Nb (110) on top of LaGaO3 (120) (orthorhombic perovskite structure)
functional: ML-r²SCAN+rVV10
remark: this method failed a lab check
min(W_sep, 2γ_metal): 2.32 J m-2

Cr(110) on LaGaO3(010) (orthorhombic perovskite structure)
functional: ML-r²SCAN+rVV10
remark: this method failed a lab check
min(W_sep, 2γ_metal): 2.94 J m-2

RuAl (110) on top of Y2Si2O7 (110) (thortveitite structure)
functional: ML-r²SCAN+rVV10
remark: this method failed a lab check
min(W_sep, 2γ_metal): 1.09 J m-2

Rh(111) on LiF(110) (rock salt structure)
functional: ML-r²SCAN+rVV10
remark: this method failed a lab check
min(W_sep, 2γ_metal): 0.63 J m-2

Pb (111) on top of BaO-terminated BaSnO3 (001) (cubic perovskite structure)
functional: ML-r²SCAN+rVV10
remark: this method failed a lab check
min(W_sep, 2γ_metal): 0.51 J m-2

Al (001) on top of MoB2 (01−12) (rhombohedral MoB2 structure)
functional: ML-r²SCAN+rVV10
remark: this method failed a lab check
min(W_sep, 2γ_metal): 2.36 J m-2

Cu (111) on top of Mo-terminated Mo3Si (110) (A15 structure)
functional: ML-r²SCAN+rVV10
remark: this method failed a lab check
min(W_sep, 2γ_metal): 3.61 J m-2

Nb (110) on top of CaCO3 (10−14) (calcite structure)
functional: ML-r²SCAN+rVV10
remark: this method failed a lab check
min(W_sep, 2γ_metal): 0.90 J m-2

V (110) on top of LiYF4 (112) (scheelite structure)
functional: ML-r²SCAN+rVV10
remark: this method failed a lab check
min(W_sep, 2γ_metal): 0.83 J m-2

Ru(0001) on N-ended Ta2N(−12−11) (ε-Fe2N structure)
functional: ML-r²SCAN+rVV10
remark: this method failed a lab check
min(W_sep, 2γ_metal): 4.18 J m-2

Cr (110) on top of SnO (001) (litharge structure)
functional: ML-r²SCAN+rVV10
remark: this method failed a lab check
min(W_sep, 2γ_metal): 1.47 J m-2

Nb (110) on top of Li2SiO3 (100) (lithium metasilicate structure)
functional: ML-r²SCAN+rVV10
remark: this method failed a lab check
min(W_sep, 2γ_metal): 0.78 J m-2

Ag (111) on top of B-terminated MgB2 (0001) (aluminium diboride structure)
functional: ML-r²SCAN+rVV10
remark: this method failed a lab check
min(W_sep, 2γ_metal): 2.46 J m-2

Ag (111) on top of B-terminated TiB2 (0001) (aluminium diboride structure)
functional: ML-r²SCAN+rVV10
remark: this method failed a lab check
min(W_sep, 2γ_metal): 2.53 J m-2

Ca (001) on top of BaO-terminated BaTiO3 (001) (cubic perovskite structure)
functional: ML-r²SCAN+rVV10
remark: this method failed a lab check
min(W_sep, 2γ_metal): 0.79 J m-2

Rh(111) on PbF2(110) (fluorite structure)
functional: ML-r²SCAN+rVV10
remark: this method failed a lab check
min(W_sep, 2γ_metal): 0.76 J m-2

Pb(111) on MgF2(101) (rutile structure)
functional: ML-r²SCAN+rVV10
remark: this method failed a lab check
min(W_sep, 2γ_metal): 0.283 J m-2

Na (110) on top of C-terminated W2C (110) (ζ-Fe2N structure)
functional: ML-r²SCAN+rVV10
remark: this method failed a lab check
min(W_sep, 2γ_metal): 0.54 J m-2

Al(111) on MoSi2(101) (molybdenum disilicide structure)
functional: ML-r²SCAN+rVV10
remark: this method failed a lab check
min(W_sep, 2γ_metal): 2.05 J m-2

Zn (0001) on top of CdF2 (111) (fluorite structure)
functional: ML-r²SCAN+rVV10
remark: this method failed a lab check
min(W_sep, 2γ_metal): 0.51 J m-2

CuPd (110) on top of Ti-terminated Ti2AlC (0001) (211 MAX structure)
functional: ML-r²SCAN+rVV10
remark: this method failed a lab check
min(W_sep, 2γ_metal): 3.93 J m-2

Hf (0001) on top of HfSiO4 (101) (zircon structure)
functional: ML-r²SCAN+rVV10
remark: this method failed a lab check
min(W_sep, 2γ_metal): 2.02 J m-2

Pt (111) on top of Ti2N (110) (anti-rutile structure)
functional: ML-r²SCAN+rVV10
remark: this method failed a lab check
min(W_sep, 2γ_metal): 4.13 J m-2

Mo (110) on top of YAlO3 (100) (orthorhombic perovskite structure)
functional: ML-r²SCAN+rVV10
remark: this method failed a lab check
min(W_sep, 2γ_metal): 1.86 J m-2